# ML estimates for real and hypothetical materials (not first-principles results)

crystal & theory & remark & static dielectric constant ε0 \\
\hline
a-Ag39Se61 & ML-r²SCAN & a learned potential made the glass & 21.7 \\